Estimates from a network trained on simulations for real and hypothetical materials

When a film of Fm-3m Al (100) on Pnma LaRhO3 (110) is calculated with ML-r2SCAN+rVV10 with HSE06 band edges (remark: this method failed a lab check), the n-type Schottky barrier height is 0.6 eV.

When a Mg substitutional on Y in YLa7O12 (space group P-1) is calculated with ML-r2SCAN with HSE06 band edges (remark: further charges may be stable), the trap level Et − Ev (-/0) is 1.1 eV.

We ran ML-r²SCAN on the (100) Ru2PrSi2 surface (space group P4/nmm) and found that its γ_surf is 1.7 J m-2.

When amorphous SiO2 with a crystalline Zr3Nb metal gate is calculated with ML-r²SCAN (remark: a learned potential made the glass), the unrelaxed work of adhesion is 3.3 J m-2.

We ran ML-r2SCAN+U and HSE06 on MoNaCs2F6 (space group Fm-3m) and found that its ε_inf is 2.3.

We ran ML-r²SCAN on double perovskite UMgSr2O6 (remark: without LO-TO splitting) and found that its maximum zone-center phonon frequency (no LO-TO splitting) is 750 1/cm.

We ran ML-r2SCAN+rVV10 on AgAl3KCsTe6 (space group P1) and found that its formation energy is -0.8 eV atom⁻¹.

When a-P0.52Ta0.48O2.5 is calculated with ML-r2SCAN+rVV10 (remark: a learned potential made the glass), the energy of formation ΔEf is -2.6 eV atom⁻¹.

We ran ML-r2SCAN+rVV10 on amorphous Si90Al5B5 oxynitride with 71% N (remark: a learned potential made the glass) and found that its volumetric mass density is 2.9 g/cc.

When Nb (110) on a KBr (110) substrate is calculated with ML-r2SCAN+rVV10 with HSE06 band edges, the n-type Schottky barrier height is 1.3 eV.

We ran ML-r²SCAN on La3SbO7 (space group Cmcm) (remark: without LO-TO splitting) and found that its maximum zone-center phonon frequency (no LO-TO splitting) is 728 1/cm.

When Pm-3m MgAg (100) on P2_1/m PbTi3O7 (001) is calculated with ML-r2SCAN+rVV10 (remark: this method failed a lab check), the work of separation is 1.8 J m-2.

When Nb3Hf5Tm4N7 (space group Fd-3m) is calculated with ML-r²SCAN, the G is 113 GPa.

When the (213) surface of NaHf2Ta4Bi2 (space group I4/mmm) is calculated with ML-RPBE, the RPBE adsorption energy of H is -0.7 eV.

We ran ML-r²SCAN on Au3YCa3Si2 (space group P-4m2) and found that its ħω_p is 3.0 eV.

When Mn4Se2S3 (space group C2/m) is calculated with ML-HSE, the predicted band gap is 0.0 eV.

When amorphous ZrO2 with an Ir3Ru metal gate is calculated with ML-r²SCAN (remark: a learned potential made the glass), the unrelaxed work of adhesion is 2.0 J m-2.

When Ga25CdP25S (space group R3) is calculated with ML-r²SCAN, the formation energy is -0.5 eV atom⁻¹.

When the (301) InKTe2 surface (space group I4/mcm) is calculated with ML-r²SCAN, the γ_surf is 0.3 J m-2.

When F-43m AlSb (110) on I4/mmm Li2CN2 (100) is calculated with ML-r2SCAN+rVV10 (remark: this method failed a lab check), the work of separation is 0.5 J m-2.

We ran ML-r²SCAN on Ta2SrSi4O14 (space group P2_1) and found that its bulk elastic modulus is 85 GPa.

We ran ML-r²SCAN on Rh3PdS3 (space group I4mm) and found that its predicted band gap is 0.0 eV.

We ran ML-r2SCAN+rVV10 on I4_1/amd Mg2NF (001) on C2/m As2Te3 (100) (remark: this method failed a lab check) and found that its work of separation is 0.3 J m-2.

When Zn (0001) on a Nb2C (01−11) substrate is calculated with ML-r2SCAN+rVV10 (remark: this method failed a lab check), the work of separation is 2.5 J m-2.

We ran ML-r2SCAN+rVV10 on CuZn (110) on a BaO-terminated BaTiO3 (001) substrate (remark: this method failed a lab check) and found that its work of separation is 0.7 J m-2.

We ran ML-r2SCAN+rVV10 on Sn2Ca3Ge4P6 (space group P1) and found that its bulk elastic modulus is 54 GPa.

We ran ML-r²SCAN on B29Co59Ti12 metallic glass (remark: a learned potential made the glass) and found that its volumetric mass density is 7.5 g/cc.

When P4_2/mnm RuO2 (110) on P6_3/mmc Be (0001) is calculated with ML-r2SCAN+rVV10 (remark: this method failed a lab check), the work of separation is 3.5 J m-2.

We ran ML-HSE06 with spin–orbit coupling on an Al0.9375In0.0625N/Ga0.6875Al0.3125N heterostructure on a (0001) InN substrate (remark: this method failed a lab check) and found that its hole barrier from In0.0625Al0.9375N into Al0.3125Ga0.6875N is -0.3 eV.

We ran ML-r2SCAN+rVV10 on Zr (0001) on a corundum-type Al2O3 (0001) substrate (remark: this method failed a lab check) and found that its work of separation is 2.0 J m-2.

We ran ML-r2SCAN+rVV10 on single-layer Bi2Te3 contacted by PtTe2 and found that its rigid work of separation is 0.3 J m-2.

We ran ML-r²SCAN on Ni12Cu4Ga9Mg4Ge3 (space group Cm) and found that its formation energy is -0.3 eV atom⁻¹.